Estimates, from a fitted model

Product: Ga4As6S3
ML-estimated formation enthalpy per atom: -0.62 eV/atom
Product: HoInNi4
ML-estimated formation enthalpy per atom: -0.41 eV/atom
Product: Ba(AsO3)2
ML-estimated formation enthalpy per atom: -1.94 eV/atom
Product: Cs3KMo2O8 (P-3m1)
ML-estimated formation enthalpy per atom: -2.20 eV/atom
Product: LiMnFeF6
ML-estimated formation enthalpy per atom: -2.84 eV/atom
Product: GaBrO
ML-estimated formation enthalpy per atom: -1.71 eV/atom